Throughout this document, values are a machine-learned model's estimates of what the named functional would produce, not calculations or measurements. Some random noise has been added.

Checked the ML-predicted HSE06 binding energy (cost of moving the two defects far apart, all species neutral) for Li at a site normally held by Si as a nearest neighbour of a single Si vacancy in orthorhombic Si2N2O and got 2.8 eV.
Method: ML-predicted r2SCAN; property: relaxed separation energy per unit area; structure: Ag(111) bonded to LaInO3(010) (orthorhombic perovskite structure) with an amount of O equivalent to 0.75 ML in between (remark: not checked against measurements); value: about 1.21 J/m².
What does ML-predicted r2SCAN give for the segregation energy (dopant energy at the best interface site minus that inside the semiconductor) of substitutional Te in the interfacial region of Yb3Ge5/Ge(111) (remark: an idealized interface)? about -1.95 eV.
The ML-predicted r2SCAN number for the segregation energy (final minus initial energy as the dopant leaves the semiconductor interior for the best interface site) of the Te_Si substitutional defect in the interfacial region of Rh/Si(111) (remark: an idealized interface) is -1.8 eV.
Method: ML-predicted HSE06; property: neutral-pair binding energy; structure: a pair of adjacent defects in LaAlO3 (R-3c) comprising interstitial Zn and Si at a site normally held by La; value: about 5.1 eV.
If ML-predicted r2SCAN is used for an extra H atom between lattice sites at the junction of YGa6 and Si(001) (remark: an idealized interface), the resulting interfacial segregation energy (energy at the preferred interface site, taking the semiconductor interior as zero) is -1.7 eV.
The ML-predicted HSE06 prediction for the binding energy (separated minus paired, all defects neutral) of substitutional As on the O site and interstitial F in adjacent positions in the bixbyite In2O3 lattice is 1.3 eV.
Note that the ML-predicted HSE06 pair binding energy (neutral charge states, negative if unbound) for Ge occupying one Si site in the first coordination shell of substitutional Br on the N site in Si3N4 (P63/m) is 1.2 eV.
ML-predicted r2SCAN | Ni at an interstitial site at the boundary between Si(111) and a film of La (remark: an idealized interface) | dopant segregation energy (positive if the dopant prefers the semiconductor interior to every interface site) | -1.40 eV
The ML-predicted r2SCAN best-site segregation energy for the Ni_i defect in the interfacial region of ScCo/Si(110) (remark: an idealized interface) is -1.2 eV.
The ML-predicted HSE06 result for the defect binding energy (pair and separate parts all uncharged, positive means bound) of bixbyite In2O3 in which an empty O lattice site has captured interstitial S is about 4.98 eV.
